Estimates, from a fitted model

Columns: ML-estimated stiffness coefficient C11 [GPa]; ML-estimated formation enthalpy [eV/atom]
Sn(WO4)2 is 126, -2.11
Tb0.2Pr0.8B5.87 [Pm-3m] is 456, -0.49
Ru3Al2(GeO4)3 is 336, -1.95
Co0.54Ni0.46 is 304, -0.04
Sb0.6As0.4 is 109, -0.05
cubic Zr(TeS4)2 [P213] is 42.4, -0.49
GeB2O5 is 178, -2.42
Fe0.68Ni0.32 is 142, -0.01
TiGa2 is 193, -0.44
NbPV is 356, -0.89
Mo3Sb5.06Te1.94 is 178, -0.19
GeI3 is 14.0, -0.32
K3LiZn3F10 is 116, -2.90
ZnCrRh is 250, -0.25
Cs2Ca3CuF10 is 92, -3.49
Ba3NiBi2O9 is 170, -1.99
LuMnGe is 162, -0.63
Ce0.46Pr0.54O1.9 is 352, -3.66
IrFe3 is 227, -0.07
Tb3Tm4P3O18 is 253, -3.61
Mn0.89In0.11 is 145, -0.01
EuFe2BO5 is 235, -2.39
MnNbAu is 227, -0.20
Ti2.88Mn0.12C1.29 is 297, -0.68